Estimates for ideal, clean interfaces

Formula	Method	Remark	Work of separation per unit area [J m⁻²]
orthorhombic molybdenum diphosphide (010)/hexagonal magnesium (0001) interface	estimated r²SCAN+rVV10	-	1.54
tetragonal NbIr (101)/tetragonal Sr4As2O (101) interface	estimated r²SCAN+rVV10	this method failed a lab check: work of separation	1.67